Estimated by a model fitted to DFT

Formula; Method; Remark; Work of separation [J m-2]
hexagonal Ti2AlC(0001)/tetragonal NbAs(101); surrogate r²SCAN+rVV10; -; 3.8
Cu(001)–C49-structured ZrSi2(001) interface; surrogate r²SCAN+rVV10; this method has passed no lab check, and failed one on pairs that react; 2.98
cubic LaRh2(111)/orthorhombic CaAg(010); surrogate r²SCAN+rVV10; -; 1.86
Mo(110)–Ca-terminated orthorhombic perovskite-structured CaSnO3(010) interface; surrogate r²SCAN+rVV10; this method failed a lab check: a work of adhesion's change between two substrates; 1.46
tetragonal W2B(211)/hexagonal MgB2(10-10); surrogate r²SCAN+rVV10; -; 5.36
cubic NiMnSb(110)/cubic YP(100); surrogate r²SCAN+rVV10; -; 1.39
orthorhombic PtGe(011)/chalcopyrite CuAlTe2(103); surrogate r²SCAN+rVV10; this method failed a lab check: work of separation; 0.77
rhombohedral Bi(0001)/tetragonal Sm2O2Te(103); surrogate r²SCAN+rVV10; this method failed a lab check: work of separation; 0.39
hexagonal AuSn(10-10)/hexagonal HfB2(10-11); surrogate r²SCAN+rVV10; -; 1.92
hexagonal YB2(10-11)/fcc Pd(110); surrogate r²SCAN+rVV10; -; 4
cubic ErSb(100)/tetragonal BaTiO3(110); surrogate r²SCAN+rVV10; this method failed a lab check: work of separation; 1.07
tetragonal WB(112)/orthorhombic CaCl2(110); surrogate r²SCAN+rVV10; this method failed a lab check: work of separation; 0.56
Pb(001)–CuAl2-structured Ni2B(101) interface; surrogate r²SCAN+rVV10; this method has passed no lab check, and failed one on pairs that react; 2.23
Pt(001)–Mg-terminated cubic perovskite-structured KMgF3(001) interface; surrogate r²SCAN+rVV10; this method failed a lab check: a work of adhesion's change between two substrates; 0.55
Cmcm YSi(001) on Pm-3m RuAl(100); surrogate r²SCAN+rVV10; -; 4.56
tetragonal TaAs(103)/orthorhombic BaPd(111); surrogate r²SCAN+rVV10; -; 1.57